## Tl3Mg2US6 (C2/m)
ML-HSE06 results
clamped-ion dielectric permittivity ε(∞): 6.87

## C (P63/mmc), dilute B solute on C's site
ML-r²SCAN+rVV10 results
heat of solution ΔH_sol from the pure element: 1.04 eV

## MnBi2Cu2O4 (I4/mmm)
ML-r²SCAN+rVV10 results
shear modulus: 24.6 GPa

## SiO2/HfO2 (amorphous, oxide dipole layer with Nd/Li = 50/50)
ML-r2SCAN results
remark: a learned potential made the glass; this method failed a lab check; the HfO2 is largely crystalline
V_t shift: -0.751 V

## β-In0.5Al0.5GaO3/β-AlGa0.5In0.5O3, (−201) orientation, at the in-plane lattice constant of β-Ga2O3
an ML model of a dielectric-dependent hybrid+SOC results
remark: this method failed a lab check
conduction band discontinuity ΔE_c (positive if higher in β-AlIn0.5Ga0.5O3): 0.20 eV

## Tc2As12PdRhW2 (P4/mmm)
ML-r2SCAN results
shear modulus: 95 GPa

## melt-quenched amorphous 75SiO2·13.5BaO·4.2B2O3·7.3CaO
ML-r²SCAN+rVV10 results
remark: a learned potential made the glass
density ρ: 2.82 g/cc

## Pd5B2 (100)/YVO4 (110) interface
ML-r²SCAN+rVV10 with HSE06 band edges results
remark: this method failed a lab check
n-type SBH: 0.41 eV

## Au(Cd) alloy at 700 K
ML-r2SCAN results
ΔG_seg at grain boundaries: -0.23 eV

## NdGaN2 (I-42d)
ML-r2SCAN results
remark: 4f levels left out
estimated band-gap energy: 2.43 eV

## K3Nb3O6(RhO3)2 (P31m)
ML-r2SCAN results
total (electronic + ionic) dielectric constant: 26.7

## Ca4SiCBr2O7 (P-1)
ML-r2SCAN results
ΔE_f: -2.79 eV per atom

## a-Hf0.9Sr0.1O1.9 in contact with Si
ML-r²SCAN with hybrid band edges results
remark: a learned potential made the glass; this method failed a lab check
conduction band offset (Hf0.9Sr0.1O1.9 relative to Si): 1.61 eV

## Li2ZrTe3 (C2/m), lithium vacancy, at the allowed chemical potentials that minimize its formation energy
ML-r²SCAN with HSE06 band edges results
remark: further charges may be stable
formation energy for E_F in the middle of the band gap: 0.15 eV

## K2GdCr10S18 (P21)
ML-r2SCAN results
estimated band-gap energy: 0.83 eV

## Ga0.1875In0.8125As/AlSb, (001) orientation, at the in-plane lattice constant of InP
ML-HSE06+SOC results
remark: this method failed a lab check
valence band discontinuity ΔE_v (positive if higher in In0.8125Ga0.1875As): -0.37 eV

## melt-quenched amorphous 37.3Sc2O3·22.9La2O3·30.5SiO2·9.3Al2O3
ML-r²SCAN+rVV10 results
remark: a learned potential made the glass
Young's modulus (Y): 103 GPa

## Immm Nb3B4(001) on I-42d MgGeP2(100)
ML-r²SCAN+rVV10 results
remark: this method failed a lab check
work of separation (WoS): 3.21 J m-2

## Ba3Si9B36C (R3m)
ML-r2SCAN results
estimated band-gap energy: 1.75 eV

## TcHICl6 (P1)
ML-r²SCAN+rVV10 results
hole mass: 11.0 m_e

## ScInO3 (P63/mmc), (10-10) slab
ML-r²SCAN+U results
ionization potential: 5.93 eV

## amorphous Te69Al26Sr5 oxide
an ML model of a learned potential results
density ρ: 4.29 g/cc

## SrGa2P2 (P21/c)
ML-HSE06 with spin-orbit coupling where it matters, averaged at 300 K, over all directions results
average hole effective mass (HSE06): 0.67 m_e

## Sr4RhNbO8 (Cmmm), neutral oxygen vacancy, oxygen-rich environment
ML-r2SCAN results
formation energy E_f: 4.16 eV

## Fe6Ge4C5Se3 (P2/c)
ML-r2SCAN results
ΔE_f: 0.01 eV per atom

## melt-quenched amorphous 33.3La2O3·29.3Al2O3·37.4HfO2
ML-r²SCAN+rVV10 results
remark: a learned potential made the glass
formation energy: -3.59 eV per atom

## NbVZn30 (P-6m2)
ML-r2SCAN results
plasma frequency ω_p: 3.65 eV

## Co3Ta–a-SiO2 interface
ML-r2SCAN results
remark: a learned potential made the glass; this method failed a lab check
EWF: 4.19 eV

## Ta2FePtSn2 (I-42d), antimony replacing tin
ML-r²SCAN with HSE06 band edges results
remark: further charges may be stable
(+/0) level relative to the valence band maximum: 1.41 eV

## Cd3PtO2(BO3)2 (Cccm)
ML-r2SCAN results
total (electronic + ionic) dielectric constant: 10.2

## Ca6AuN3 (P21/m)
ML-r2SCAN results
estimated band-gap energy: 0.00 eV

## In0.625Al0.1875Ga0.1875As/Ga0.125In0.875P, (001) orientation, at the in-plane lattice constant of Zn0.25Mg0.75S
ML-HSE06+SOC results
remark: this method failed a lab check
valence band discontinuity ΔE_v (positive if higher in In0.625Al0.1875Ga0.1875As): 0.47 eV